Approximate values from a learned model for materials that may not exist (not simulated directly)

Calculations on Zr2Fe17 in P63/mmc with ML-r²SCAN yield a shear modulus of elasticity of 76 GPa.